Estimates from a network trained on simulations for real and hypothetical materials (not first-principles results)

| crystal | space group | case | method | remark | result |
|---|---|---|---|---|---|
| LiGeF3 | No. 148 | - | ML-r2SCAN+rVV10 | - | electron effective mass 1.28 electron masses |
| β-Al0.25In0.5Ga1.25O3/β-AlIn0.25Ga0.75O3 heterojunction, (−201) orientation, at the in-plane lattice constant of β-Ga2O3 | - | - | an ML model of a dielectric-dependent hybrid+SOC | this method failed a lab check | electron barrier from the first layer into the second 0.67 eV |
| Y3Rh4As4 | No. 217 | - | ML-DFT (r2SCAN) | - | plasma frequency 1.94 eV |
| Zn2SnAs2Se | No. 119 | Zn vacancy defect (Vac_Zn) | ML-DD-RSH-CAM | further charges may be stable | transition level above valence band (0/-1) 0.27 eV |
| Co4Pd3 | No. 139 | - | ML-DFT (r2SCAN) | - | shear modulus 76 GPa |
| MgB4O7 | No. 15 | (100) facet, from the bulk band edges | ML-DFT (r2SCAN) | - | ionization energy 8.52 eV |
| AuLiMgSiS4 | No. 7 | - | ML-hybrid DFT (HSE06) | - | predicted band gap 3.30 eV |
| Ca2Pd3Al | No. 166 | (10-11) facet | ML-DFT (r2SCAN) | - | surface energy 1.11 J/m² |
| Fe(110) on CaZnF4(001) | - | - | ML-r2SCAN+rVV10 with HSE06 band edges | this method failed a lab check | electron barrier 2.05 eV |
| a-HfScOxNy (Hf:Sc = 89:11, O:N = 73:27) | - | - | ML-r2SCAN+rVV10 | a learned potential made the glass | formation energy -3.17 eV/atom |
| Ca2MgSi2O7 | No. 113 | neutral O vacancy defect (Vac_O), O-rich limit | ML-DFT (r2SCAN) | - | formation energy 5.74 eV |
| a-Al0.81Bi0.19O1.5 | - | - | ML-r2SCAN with HSE06's shift | a learned potential made the glass; this method failed a lab check | predicted Tauc gap 4.30 eV |
| monolayer PdS2 on NbS2 | - | - | ML-r2SCAN+rVV10 | - | unrelaxed work of separation 0.31 J/m² |
| Au(001) on X1 oxyorthosilicate-structured La2SiO5(100) | - | - | ML-r2SCAN+rVV10 with HSE06 band edges | - | electron barrier 3.62 eV |
| C12H15NO5S | No. 4 | - | ML-hybrid DFT (HSE06) | - | predicted band gap 5.12 eV |
| Cd2P4H12N4O11 | No. 2 | - | ML-hybrid DFT (HSE06) | - | predicted band gap 5.76 eV |